ML estimates for known or invented materials

We ran ML-r²SCAN on Ra3WO6 [Imm2, no. 44] and found that its ion-clamped dielectric constant is 4.09.
When Bi4Te4SO [F23, no. 196] is calculated with ML-r²SCAN and r²SCAN+rVV10, the ion-clamped dielectric constant is 18.5.
When CdHf2O5 [P21, no. 4] is calculated with ML-HSE, the ion-clamped dielectric constant is 4.06.
When Cd5In12Hg3Se14S12 [C2] is calculated with ML-r²SCAN, the ion-clamped dielectric constant (r²SCAN) is 6.60.